film of Zr (0001) on Ti-terminated tetragonal perovskite-structured PbTiO₃ (100); ML-r2SCAN+rVV10 with HSE06 band edges; Schottky barrier Φ_n 0.26 eV
Ca₄As₂O [I4/mmm, #139]; ML-r2SCAN+rVV10 (remark: without LO-TO splitting); ω_max(Γ) 423 cm-1